Estimated by a model fitted to DFT

cubic Pd (110)/cubic YPtSb (110) interface / estimated r2SCAN+rVV10 (remark: this method failed a lab check: work of separation) / work of separation: 3.26 J/m²
orthorhombic NiGe (001)/hexagonal BaAg$_{5}$ (11-21) interface / estimated r2SCAN+rVV10 / work of separation: 2.03 J/m²
rhombohedral Ti$_{2}$O$_{3}$ (0001)/trigonal Ti$_{2}$O (0001) interface / estimated r2SCAN+rVV10 / work of separation: 3.42 J/m²
film of V (110) on Al$_{2}$SiO$_{5}$ (101) / estimated r2SCAN+rVV10 (remark: this method failed a lab check: a work of adhesion's change between two substrates) / work of separation: 1.83 J/m²
I-42m Ag2BaGeS4(001) on P42/mnm CoF2(100) / estimated r2SCAN+rVV10 / work of separation: 0.65 J/m²
tetragonal NbRu (111)/cubic VH$_{2}$ (111) interface / estimated r2SCAN+rVV10 / work of separation: 3.43 J/m²
Pm-3m LaZn(110) on Fm-3m ScAs(100) / estimated r2SCAN+rVV10 / work of separation: 1.49 J/m²
tetragonal Ni$_{3}$P (100)/cubic Pd$_{3}$Sn (100) interface / estimated r2SCAN+rVV10 / work of separation: 3.24 J/m²